# Predictions of a model fitted to DFT for known or invented materials

crystal	method	remark	interface separation energy [J m⁻²]
V(110) on top of zircon-type HfSiO4(101)	ML-r2SCAN+rVV10	this method failed a lab check	2.07